Surrogate-model predictions

When a single N interstitial immediately neighbouring the B-on-C substitution in 4H-SiC is calculated with ML-estimated HSE06, the pair binding energy at total charge 0 is 1.85 eV.

When a scandium atom occupying a tin site beside potassium substituting for tin in alpha-SnO is calculated with surrogate HSE06, the fixed-charge binding energy (q = 0) is 0.39 eV.

We ran surrogate HSE06 on one Fe atom in place of a host Si atom paired with N substituting for O at nearest-neighbour distance in α-quartz SiO2 and found that its energy lowering upon pairing, Fe_Si(-1) + N_O(-1) → Fe_Si–N_O(-2) is -1.48 eV.

We ran ML-estimated HSE06 on the F-on-O substitution with As substituting for Hf as its nearest neighbour in monoclinic HfO2 in P21/c and found that its fixed-charge binding energy (q = 0) is 0.53 eV.

When one Se atom in place of a host Si atom paired with Sb substituting for Si at nearest-neighbour distance in silicon is calculated with ML-HSE06, the defect-pair binding energy for Sb_Si(+1) + Se_Si(0) → Sb_Si–Se_Si(+1) is 0.65 eV.

We ran estimated HSE06 on the Zn_Ti-K_i complex in anatase TiO2 (remark: shallow levels aren't counted) and found that its ε(+2/+1) above the valence band maximum is 0.62 eV.

We ran ML-HSE06 on Si(Zr) diffusing via V(Zr), q = -4 in ZrO2 (tetragonal) and found that its migration enthalpy is 2.79 eV.

We ran surrogate HSE06 on one P atom in place of a host O atom and the Li-on-Al substitution on neighbouring sites in α-Al2O3 (remark: shallow levels aren't counted) and found that its -2/-3 level, VBM-referenced is 4.87 eV.